Values estimated by a neural network for materials that may not exist.

PbHfO3/KSbO3 heterojunction, (001) orientation, at the in-plane lattice constant of CaZrO3 by an ML model of a dielectric-dependent hybrid with spin–orbit coupling (remark: this method failed a lab check) → VBO (PbHfO3 − KSbO3) 1.2 eV
LaLu0.5Ga0.5O3/LaScO3 heterojunction, (001) orientation, at the in-plane lattice constant of LaAl0.5Sc0.5O3 by an ML model of a dielectric-dependent hybrid with spin–orbit coupling (remark: this method failed a lab check) → VBO (LaGa0.5Lu0.5O3 − LaScO3) 0.2 eV